glassy SiO<sub>2</sub>–Al<sub>2</sub>O<sub>3</sub>–Y<sub>2</sub>O<sub>3</sub> (55.1 mol% SiO<sub>2</sub>, 22.5 mol% Al<sub>2</sub>O<sub>3</sub>, 22.5 mol% Y<sub>2</sub>O<sub>3</sub>) / ML-r2SCAN+rVV10 (remark: a learned potential made the glass) / density ρ 3.54 g/cm³